Rough figures, taken from calculations and perturbed at random.

The table lists the approximate HSE06 E_seg (relative to bulk Si0.75Ge0.25) for Be in place of Ge or Si at the interface of Si on Si0.75Ge0.25(001) (1.66×10¹⁴ per cm²) (remark: the alloy is an ordered stand-in) as about 0.0 eV.
Entry for diffusion of the Pt_{Rh}-V_{Rh} complex in fcc Rh: approximate r2SCAN three-dimensional migration energy = about 1.78 eV.
The ΔG_seg (bulk → GB) obtained with approximate r2SCAN for Mg in Au at 900 K is -0.2 eV.
Note on C in place of N at the interface of AlN on GaN(0001) (2.85×10¹⁴ per cm²): impurity transfer energy from bulk GaN to bulk AlN with approximate r2SCAN is 1.13 eV.
The approximate HSE06 pairing energy (neutral pair from neutral constituents, > 0 is attractive) for a Sn_{Ga}-B_{Ga} pair in ZB GaAs is about 0.08 eV.
We report the approximate r2SCAN migration barrier along [0 0 1] for interstitial F diffusion in ordered ferroelectric Hf0.5Zr0.5O2 (1- charge state) as 0.80 eV.
Note that the approximate r2SCAN ΔE relative to the closest pair (lowest found, q = +2, d = 4.87 Å) for Ti on Hf's site next to a vacancy of O in monoclinic HfO2 (P21/c) is about 0.43 eV.
With exchange and correlation described by approximate r²SCAN+rVV10 with HSE06 band edges, the valence band discontinuity ΔE_v (positive if higher in WSe2) for a GaS/WSe2 van der Waals heterostructure (remark: this method failed a lab check: barrier for holes) is about 1.46 eV.
For Si0.59375Ge0.40625/Si0.90625Sn0.09375 on Si0.75Ge0.25(001), the approximate HSE06 + spin-orbit coupling conduction band discontinuity ΔE_c (positive if higher in Si0.90625Sn0.09375) is -0.1 eV.
In the approximate HSE06 description of a V_{O}-Y_{Zr} pair in zircon-type ZrSiO4, the pairing energy ((Y_{Zr}-V_{O})′ formed from Y_{Zr}′ + V_{O}×, > 0 is attractive) is about 0.5 eV.
Here the conduction band discontinuity ΔE_c (positive if higher in CaH2) for a CaH2(001)/As2Te3(001) stack is given by approximate r²SCAN+rVV10 with HSE06 band edges as about 2.19 eV.
Here the valence band discontinuity ΔE_v (positive if higher in K2PdCl6) for a K2PdCl6(111)/cubic C(111) stack is given by approximate r²SCAN+rVV10 with HSE06 band edges as 0.14 eV.
The approximate PBE0 prediction for the pairing energy ((Ca_{Al}-Zn_{Al})′ formed from Ca_{Al}× + Zn_{Al}′, > 0 is attractive) of Ca on Al's site next to Zn on Al's site in wurtzite AlN (P63mc) is about 0.43 eV.
